Surrogate-model predictions (not calculations):

Q: What does ML-r²SCAN shifted to the HSE06 gap give for RbLaNb2O7 in P4/mmm?
A: The optical birefringence (λ → ∞) is 0.046.

Q: What does ML-r²SCAN shifted to the HSE06 gap give for YKSeO3 in #164?
A: The optical birefringence (λ → ∞) is 0.141.

Task: estimate the ML-r²SCAN+U shifted to the HSE06 gap result for CoMgSi2O6 in #146.
Answer: optical birefringence (λ → ∞) 0.0131

Q: What does ML-r²SCAN shifted to the HSE06 gap give for Ca3Hf3CrN8 in C2/c?
A: The optical birefringence (λ → ∞) is 0.44.